# Neural-network predictions for possibly hypothetical materials (not first-principles results)

| compound | functional | remark | static relative permittivity |
|---|---|---|---|
| amorphous (In2O3)0.212(ZnO)0.412(SnO2)0.376 | ML-r2SCAN | a learned potential made the glass | 15 |
| amorphous Sn6Ge35Se59 | ML-r2SCAN | a learned potential made the glass | 16 |
| amorphous (ZrO2)0.76(TiO2)0.24 | ML-r2SCAN | a learned potential made the glass | 25 |
| amorphous Ge40Te24S36 | ML-r2SCAN | a learned potential made the glass | 15 |
| amorphous Ge20Si18Se62 | ML-r2SCAN | a learned potential made the glass | 9 |
| amorphous 69.9HfO2·22.7Al2O3·7.4ZrO2 | ML-r2SCAN | a learned potential made the glass | 16 |
| amorphous 54SrO·29SnO2·17WO3 | ML-r2SCAN | a learned potential made the glass | 13 |
| amorphous (HfO2)0.969(La2O3)0.031 | ML-r2SCAN | a learned potential made the glass | 20 |
| amorphous 31.6Ga2O3·18.8In2O3·33.1SnO2·16.5ZnO | ML-r2SCAN | a learned potential made the glass | 14 |
| amorphous 40.7MgO·19.8Al2O3·39.5SiO2 | ML-r2SCAN | a learned potential made the glass | 7.3 |
| amorphous Al0.55Ta0.45O1.209N0.494 | ML-r2SCAN | a learned potential made the glass | 15 |
| amorphous Si41La34Zr25 oxynitride with 35% N | ML-r2SCAN | a learned potential made the glass | 18 |
| amorphous Hf34La28B23Ta15 oxide | ML-r2SCAN | a learned potential made the glass | 17 |
| amorphous Si0.62Al0.38O1.408N0.268 | ML-r2SCAN | a learned potential made the glass | 6.0 |
| amorphous 58.7In2O3·26.4MgO·6.6Ga2O3·8.3WO3 | ML-r2SCAN | a learned potential made the glass | 16 |
| amorphous Ta51Au49 oxide | ML-r2SCAN | a learned potential made the glass | 19 |
| amorphous La31Ge37Se32 | ML-r2SCAN | a learned potential made the glass | 25 |
| amorphous Ge31Ga38Se25Te6 | ML-r2SCAN | a learned potential made the glass | 18 |
| amorphous La43Pb42Hf15 oxynitride with 40% N | ML-r2SCAN | a learned potential made the glass | 24 |
| amorphous 46ZnO·39.1SnO2·14.9Ga2O3 | ML-r2SCAN | a learned potential made the glass | 14 |
| amorphous 79.5SiO2·14.5Al2O3·6La2O3 | ML-r2SCAN | a learned potential made the glass | 6.3 |
| amorphous Ni70N26Y4 at 2.341 g/cm³ | ML-r2SCAN | a learned potential made the glass | 16 |
| amorphous 59.3PbO·30.8HfO2·9.9La2O3 | ML-r2SCAN | a learned potential made the glass | 21 |
| amorphous 83SiO2·9.9P2O5·7Al2O3 | ML-r2SCAN | a learned potential made the glass | 4.1 |
| amorphous 47.3SnO2·22.9In2O3·16.8Al2O3·13Ga2O3 | ML-r2SCAN | a learned potential made the glass | 13 |
| amorphous Hf0.59Si0.3Ta0.11O1.495N0.374 | ML-r2SCAN | a learned potential made the glass | 15 |
| amorphous Sn69Ga23In8 oxide | ML-r2SCAN | a learned potential made the glass | 14 |
| amorphous Ti78Zr14La8 oxide | ML-r2SCAN | a learned potential made the glass | 30 |
| amorphous Hf43Si39Al18 oxide | ML-r2SCAN | a learned potential made the glass | 10 |
| amorphous (TeO2)0.48(GeO2)0.39(SiO2)0.13 | ML-r2SCAN | a learned potential made the glass | 12 |
| amorphous (La2O3)0.786(ZrO2)0.161(HfO2)0.054 | ML-r2SCAN | a learned potential made the glass | 27 |
| amorphous Ta78Nb22 oxide | ML-r2SCAN | a learned potential made the glass | 20 |